Estimates, from a fitted model

For each compound: ML-estimated melting temperature [K]; ML-estimated highest zone-center phonon frequency [cm⁻¹]
LiHSe = 609 2400
Ba5B4Pb2O13 = 1501 1300
DyCdPb (#186) = 1388 150
Cd0.2Sr0.8F2 = 1524 360
Cs₃PrBr₆ = 1035 170
Cs₃SmI₆ = 949 130
Sr₃Ta₂Bi₂F₂₂ = 954 610
P₄PbO₁₁ = 995 1300